Values estimated by a neural network for materials that may not exist (not simulated directly).

| crystal | space group | method | Re(ε) at 633 nm |
|---|---|---|---|
| CaLa<sub>3</sub>MgRh<sub>4</sub> | C2/m, No. 12 | ML-r2SCAN meta-GGA | 2.3 |
| SrAg<sub>2</sub>SnSb | I4mm, No. 107 | ML-r2SCAN meta-GGA | 4.6 |